Surrogate-model predictions for possibly hypothetical materials.

With ML-HSE06 hybrid DFT, we obtain for a-As₃₄Sb₈Te₂₃Se₃₅ (at.%) (remark: a learned potential made the glass) an estimated band gap Eg excluding band-tail states of 1.71 eV.
With ML-HSE06 hybrid DFT, we obtain for a-Al₂O₃–Ta₂O₅–SiO₂ (56.7 mol% Al₂O₃, 35.6 mol% Ta₂O₅, 7.7 mol% SiO₂) (remark: a learned potential made the glass) an estimated bandgap with tail states of 4.96 eV.
With ML-HSE06 hybrid DFT, we obtain for a-As₁₀Sb₁₆Se₁₄S₆₀ (at.%) (remark: a learned potential made the glass) an estimated band gap Eg excluding band-tail states of 2.08 eV.
Calculations on a-SiO₂–Al₂O₃–MgO (89.8 mol% SiO₂, 7 mol% Al₂O₃, 3.2 mol% MgO) with ML-r2SCAN meta-GGA (remark: a learned potential made the glass) yield an estimated bandgap with tail states of 4.99 eV.
With ML-r2SCAN+D3, we obtain for a-Ge₆As₂₄Sb₁₂Se₄₀S₁₈ (at.%) (remark: a learned potential made the glass) an estimated band gap Eg excluding band-tail states of 1.78 eV.
Calculations on a-La₂O₃–SiO₂–TiO₂ (35.1 mol% La₂O₃, 45.9 mol% SiO₂, 18.9 mol% TiO₂) with ML-HSE06 hybrid DFT (remark: a learned potential made the glass) yield an estimated bandgap with tail states of 5.01 eV.
Calculations on amorphous Al70Si22La8 oxide with ML-HSE06 hybrid DFT (remark: a learned potential made the glass) yield an estimated bandgap with tail states of 5.46 eV.
With ML-r2SCAN+D3, we obtain for a-Ge₆As₂₃Se₉S₆₂ (at.%) (remark: a learned potential made the glass) an estimated band gap Eg excluding band-tail states of 2.17 eV.